Surrogate-model predictions

1. Ta(110) on an YPO$_{4}$(100) substrate: ML-predicted r2SCAN+rVV10 (remark: this method failed a lab check: a work of adhesion's change between two substrates) W$_{sep}$ 1.22 J/m²
2. GaAs(110)/AlInAs$_{2}$(100) [zincblende (110)] interface: ML-predicted r2SCAN+rVV10 W$_{sep}$ 1.77 J/m²
3. Fm-3m VN(100) on P63/mmc CrSb(0001): ML-predicted r2SCAN+rVV10 W$_{sep}$ 2.2 J/m²
4. SrTe(100)/CaZnF$_{4}$(001) interface: ML-predicted r2SCAN+rVV10 W$_{sep}$ 0.68 J/m²
5. Cmcm YGe3(010) on C2/m CoGe(001): ML-predicted r2SCAN+rVV10 W$_{sep}$ 3.22 J/m²
6. WB$_{2}$(0001)/Cu$_{3}$Al(001) interface: ML-predicted r2SCAN+rVV10 W$_{sep}$ 4.26 J/m²
7. NiB(111)/TbMg(110) interface: ML-predicted r2SCAN+rVV10 W$_{sep}$ 3.02 J/m²
8. rhombohedral BaSnF6(11-20) grown on hexagonal MoTe2(0001): ML-predicted r2SCAN+rVV10 W$_{sep}$ 0.28 J/m²